Estimated by a model fitted to DFT

At the estimated r2SCAN level, zirconium migration by the interstitial mechanism in CaF2 (Fm-3m) (fluorite-type, charge +2) shows a hopping barrier for long-range diffusion of 2.07 eV.

At the surrogate HSE06 level, Hf atom at an interstitial site in charge state +2 in Cu2O (Pn-3m) (cuprite) shows a hopping barrier for long-range diffusion of 0.99 eV.

According to ML-estimated HSE06, tellurium hopping via vacancies in HfSiO4 (I41/amd) (zircon-type, on O's site, paired with a vacancy of O, charge 0) has a kinetic barrier to long-range diffusion of 4.55 eV.

According to ML-estimated r2SCAN, the -5 state of the Sc_Zr-V_Zr pair in ZrO2 (P42/nmc) (tetragonal) has a migration barrier of 2.98 eV.

At the surrogate r2SCAN level, W migration by the interstitial mechanism in GaSb (F-43m) (zinc-blende, charge +2) shows a diffusion barrier of 1.24 eV.

According to surrogate r2SCAN, Si in interstitial configuration in charge state -2 in zinc-blende CdTe has a migration enthalpy of 0.81 eV.

At the ML-predicted r2SCAN level, Ag_In with a neighbouring V_In, q = -4 in In2O3 (Ia-3) (bixbyite) shows a rate-limiting migration barrier of 2.07 eV.

According to surrogate r2SCAN, the N_S–V_S complex [-1] in ZnS (zinc-blende) has a migration barrier of 2.63 eV.

According to ML-r2SCAN, Fe_Hf–V_Hf pair in charge state -3 in HfO2 (P21/c) (monoclinic) has a long-range migration barrier of 2.88 eV.

At the ML-r2SCAN level, mobile interstitial La in charge state +3 in SiGe (F-43m) (ordered zinc-blende) shows a migration enthalpy of 1.46 eV.

At the surrogate r2SCAN level, Cr in interstitial configuration with charge 0 in WSe2 (P63/mmc) (bulk 2H) shows a migration barrier of 1.07 eV.

According to ML-estimated HSE06, interstitially diffusing Cd in the +2 charge state in SiC (3C) has a migration enthalpy of 1.97 eV.

At the ML-predicted r2SCAN level, vacancy-mediated F_O (V_O partner) with charge +3 in wurtzite BeO shows a long-range migration barrier of 1.87 eV.

At the estimated HSE06 level, diffusing Zr interstitials, q = +2 in SrTiO3 (tetragonal) shows an activation energy for migration of 1.9 eV.

At the ML-estimated r2SCAN level, Ti_Zn + V_Zn complex, q = -3 in zinc-blende ZnSe shows a kinetic barrier to long-range diffusion of 1.59 eV.

According to estimated r2SCAN, vacancy-mediated Mo_Si (V_Si partner) in NiSi (Pnma) (orthorhombic) has a long-range migration barrier of 1.72 eV.

According to ML-predicted r2SCAN, Ba in interstitial configuration carrying total charge +2 in rock-salt MgO has a migration energy of 2.38 eV.

According to surrogate r2SCAN, the +2 state of W on interstitial sites in rutile SnO2 has a migration energy of 1.64 eV.

According to surrogate r2SCAN, P migration by the interstitial mechanism in Al2O3 (R-3c) (corundum, charge +1) has a rate-limiting migration barrier of 1.88 eV.

At the estimated r2SCAN level, the 0 state of Pt on interstitial sites in YOF (rhombohedral) shows a migration energy of 1.45 eV.

At the estimated HSE06 level, substitutional Cd on the C sublattice diffusing with a C vacancy, q = +2 in C (diamond-cubic) shows a migration energy of 8.62 eV.

According to ML-predicted HSE06, Cr_i with charge +1 in ZnTe (F-43m) (zinc-blende) has an activation energy for migration of 0.51 eV.

At the ML-estimated HSE06 level, Ag migration by the interstitial mechanism in Si3N4 (P63/m) (β-phase, charge +2) shows a migration barrier of 0.2 eV.

At the surrogate HSE06 level, the 0 state of C in interstitial configuration in La2O3 (P-3m1) (hexagonal) shows a kinetic barrier to long-range diffusion of 1.64 eV.